Approximate values from a learned model for known or invented materials:

According to ML-r²SCAN, rhombohedral Er$_3$Ga$_4$NiS$_{11}$SiTl (No. 146) (temperature: 300 K) has a median lifetime (heat carriers) of 7 ps.